# Predictions of a model fitted to DFT for possibly hypothetical materials (not simulated directly)

Crystal, Space group, Case, Functional, Result
Cu2ZnSnTe2Se2, P4/mmm, (113) surface, ML-DFT (r2SCAN), surface energy 0.35 J/m2
"Si(110) with a Pd overlayer, with segregated Ba", -, -, ML-DFT (r2SCAN), interface energy -3.54 J/m²